Formula  Space group  Case  Method  Remark  Result
monolayer ZrSe2 on Au(110)  -  -  ML-r2SCAN+rVV10 with HSE06 band edges  this method failed a lab check  n-type SBH 0.26 eV
Ti4NiGe2Bi2Rh3  #198  V_Ge defect  ML-HSE06  further charges may be stable  (0/-1) defect level above the top of the valence band 0.51 eV
Bi (01-12)/ML PdS2 junction  -  -  ML-r2SCAN+rVV10 with HSE06 band edges  this method failed a lab check  n-type SBH 0.46 eV
Cr3Ru deposited on a-HfO2  -  -  ML-r2SCAN  a learned potential made the glass; this method failed a lab check  effective work function 4.02 eV
CuZn3Zr4N8  #8  -  ML-r2SCAN  -  rigidity modulus 75 GPa
PbZr0.5Hf0.5O3/Ba0.5Sr0.5Zr0.75Hf0.25O3 heterojunction, (001) orientation, at the in-plane lattice constant of LaScO3  -  -  an ML model of a dielectric-dependent hybrid with spin–orbit coupling  this method failed a lab check  Ec(Ba0.5Sr0.5Zr0.75Hf0.25O3) - Ec(PbZr0.5Hf0.5O3) 1.05 eV
amorphous As33Ge20Te40Se7  -  -  ML-HSE06  a learned potential made the glass  predicted band gap excluding tail states 1.44 eV
Y3Al3Si  #44  -  ML-r2SCAN  -  αV/3 at 300 K 10.4 10⁻⁶/K
amorphous Si76Al24 oxynitride with 14% N  -  -  ML-HSE06  a learned potential made the glass  predicted gap with tail states 5.12 eV
crystalline HfLu deposited on a-HfO2  -  -  ML-r2SCAN  a learned potential made the glass  work of separation W_sep without relaxation 4.37 J/m2
C18H32CdCl6O8  #5  V_O defect  ML-r2SCAN+rVV10 with HSE06 band edges  further charges may be stable  (0/-1) defect level above the top of the valence band 5.32 eV
Ni3Bi3PtS4  #11  -  ML-r2SCAN  -  room-temperature resistivity 70 uOhm cm
Ca2SmCrGa2Se8  #4  -  ML-r2SCAN+rVV10  -  formation enthalpy -1.43 eV per atom
KZrTi13SbO30  C2/m  -  ML-r2SCAN  -  effective mass (holes) 14.4 m0
β-Al0.5In0.25Ga1.25O3/β-Al0.75In0.25GaO3 heterojunction, (010) orientation, at the in-plane lattice constant of β-Al0.25Ga1.75O3  -  -  an ML model of a dielectric-dependent hybrid with spin–orbit coupling  this method failed a lab check  Ec(β-Al0.75In0.25GaO3) - Ec(β-Al0.5In0.25Ga1.25O3) 0.30 eV
Os (0001)/ML InSe junction  -  -  ML-r2SCAN+rVV10 with HSE06 band edges  this method failed a lab check  n-type SBH 0.74 eV
tetragonal La2Pd2O5 (100)/orthorhombic RuP2 (101) interface  -  -  ML-r2SCAN+rVV10 with HSE06 band edges  -  Ev(La2Pd2O5) - Ev(RuP2) -1.46 eV
Rh6Ge2B  #38  (001)-oriented surface  ML-r2SCAN  -  adsorption energy E_ads of N at the r2SCAN level -0.16 eV
TiAl2  #191  Al_Ti + Ti_Al antisite pair, charge: 0  ML-r2SCAN  -  site-exchange energy for two neighboring atoms 1.95 eV
SrCa3SiTe2  #5  (101)-oriented surface  an ML model of the study of adsorption in HSE06 (starting from r2SCAN+rVV10's structures)  -  ΔE_S* (HSE06) -2.09 eV
CuAg2Au6  #12  -  ML-r2SCAN  -  predicted energy gap 0.00 eV
glassy silicon strontium tantalum oxide (Sr/(Si+Sr+Ta) = 0.08, Ta/(Si+Sr+Ta) = 0.07)  -  -  ML-HSE06  a learned potential made the glass  predicted gap with tail states 5.33 eV
KPd2Pb2  #12  -  ML-r2SCAN  -  predicted energy gap 0.00 eV
Y3Zr9Re10W5  P4/nmm  -  ML-r2SCAN  -  rigidity modulus 78 GPa
CaMn2Br6  #205  -  ML-HSE06  -  predicted energy gap 4.80 eV
Ir(001) on In2O3(0001) (corundum structure)  -  -  ML-r2SCAN+rVV10 with HSE06 band edges  -  n-type SBH -0.13 eV
LaAl0.5Sc0.5O3/Ba0.5Sr0.5TiO3 heterojunction, (001) orientation, at the in-plane lattice constant of NaTa0.75Nb0.25O3  -  -  an ML model of a dielectric-dependent hybrid with spin–orbit coupling  this method failed a lab check  Ec(Ba0.5Sr0.5TiO3) - Ec(LaAl0.5Sc0.5O3) -2.86 eV
CsI7  #63  (112)-oriented surface  ML-r2SCAN+rVV10  -  surface energy 0.16 J/m2
KBa2Cl5  Immm  -  ML-r2SCAN+rVV10  -  effective mass of electrons 0.80 m0
K3Ba3In4BiTe7  #2  -  ML-r2SCAN  -  effective mass (holes) 1.29 m0
tin(IV) sulfide  #166  Sb_Sn defect  ML-r2SCAN+rVV10 with HSE06 band edges  further charges may be stable  (0/-1) defect level above the top of the valence band 1.84 eV
Pd3B on GaN (0001)  -  -  ML-r2SCAN with HSE06 band edges  this method failed a lab check  n-type SBH 1.22 eV